Estimates, from a fitted model

Columns: ML-estimated lattice thermal conductivity [W/(m K)]; ML-estimated Debye temperature θ_D [kelvins]
In₄Te₇Tl, 0.57 147
MnS0.6Se0.4, 3.19 249
Rb0.125K0.375GePb1.75S4, 0.491 185
CdK₄Mg₃P₄, 2.45 329
Zr0.92Zn0.08NiBi, 2.94 268
PtNb3S6, 5.5 300
Cl₇Ge₃K₂P₃Zn, 0.92 208
AlSeSi₂, 21.4 316
As₆Be₄Cd₃Sr₂, 3.00 307
CuIn₀.₅₆Al₀.₄₄Te₂, 4.17 209
As₆Ca₅In₂, 1.46 272
CoS₄W₂, 8.4 322
Ba0.96Mn0.2Fe3.8Sb11.94, 1.75 284
Ce₅Hf₂P₆, 5.7 285
Sm2CdS4, 3.34 239
Al₃Fe, 4.45 572